These calculated values have been blurred a little, so none is exact.

Checked the approximate r²SCAN free energy of segregation to grain boundaries for Ni alloyed with Zn (T = 700 K) and got about 0.04 eV.
For the free energy of segregation to grain boundaries of Mo alloyed with P (T = 600 K), approximate r²SCAN yields about -1.75 eV.
With approximate r²SCAN, the free energy of segregation to grain boundaries for Pd alloyed with Al (T = 800 K) is -0.2 eV.
Entry for Mo alloyed with Y (T = 550 K): approximate r²SCAN free energy of segregation to grain boundaries = -1.4 eV.
The approximate r²SCAN data give the free energy of segregation to grain boundaries for Rh alloyed with Ge (T = 850 K) as -0.66 eV.
Within approximate r²SCAN, the free energy of segregation to grain boundaries for Ru alloyed with Co (T = 700 K) comes to about -0.5 eV.
Approximate r²SCAN puts the free energy of segregation to grain boundaries for Rh alloyed with N (T = 650 K) at -1.0 eV.
